ML-DFT-r2SCAN gives a neutral O vacancy in Mo2SiO6 (P42/mnm) (O-rich) an E$_{f}$ of 5.08 eV.